Values estimated by a neural network (not first-principles results)

Task: estimate the ML-r²SCAN+rVV10 with HSE06 band edges result for GaPO<sub>4</sub>(0001) covered by V<sub>2</sub>AlC(0001) (remark: this method failed a lab check).
Answer: electron injection barrier 1.41 eV

Task: estimate the ML-r²SCAN+rVV10 with HSE06 band edges result for CdTe(110) covered by VB(010) (remark: this method failed a lab check).
Answer: electron injection barrier 0.04 eV

Q: What does ML-r²SCAN+rVV10 with HSE06 band edges give for ZnSe(110) covered by PdSi(101), fit 2 (remark: this method failed a lab check)?
A: The electron injection barrier is 1.05 eV.

Task: estimate the ML-r²SCAN+rVV10 with HSE06 band edges result for Y<sub>2</sub>O<sub>3</sub>(110) covered by Fe<sub>3</sub>C(010) (remark: this method failed a lab check).
Answer: electron injection barrier 1.69 eV

Q: What does ML-r²SCAN+rVV10 with HSE06 band edges give for Lu<sub>2</sub>Sn<sub>2</sub>O<sub>7</sub>(110) covered by Rh(111) (remark: this method failed a lab check)?
A: The electron injection barrier is 1.60 eV.

Task: estimate the ML-r²SCAN+rVV10 with HSE06 band edges result for Pb<sub>2</sub>ZrTiO<sub>6</sub>(100) [perovskite (110)] covered by ScAl<sub>3</sub>(111) (remark: this method failed a lab check).
Answer: electron injection barrier 0.61 eV

Q: What does ML-r²SCAN+rVV10 with HSE06 band edges give for SrTa<sub>2</sub>O<sub>6</sub>(100) covered by PdAs<sub>2</sub>(110) (remark: this method failed a lab check)?
A: The electron injection barrier is 0.64 eV.

Task: estimate the ML-r²SCAN+rVV10 with HSE06 band edges result for Ag<sub>2</sub>SO<sub>4</sub>(011) covered by YbPd(110) (remark: this method failed a lab check).
Answer: electron injection barrier 0.33 eV

Q: What does ML-r²SCAN+rVV10 with HSE06 band edges give for CaO(100) covered by La<sub>2</sub>BiO<sub>2</sub>(101) (remark: this method failed a lab check)?
A: The electron injection barrier is 2.26 eV.

Q: What does ML-r²SCAN+rVV10 with HSE06 band edges give for Mg<sub>2</sub>Ge(110) covered by Hf<sub>2</sub>Si(211) (remark: this method failed a lab check)?
A: The electron injection barrier is 0.06 eV.

Q: What does ML-r²SCAN+rVV10 with HSE06 band edges give for cubic ZnS(110) covered by Co<sub>2</sub>Al<sub>9</sub>(001) (remark: this method failed a lab check)?
A: The electron injection barrier is 1.36 eV.

Q: What does ML-r²SCAN+rVV10 with HSE06 band edges give for Cr<sub>2</sub>O<sub>3</sub>(0001) covered by Ti<sub>3</sub>AlC(110) (remark: this method failed a lab check)?
A: The electron injection barrier is 1.28 eV.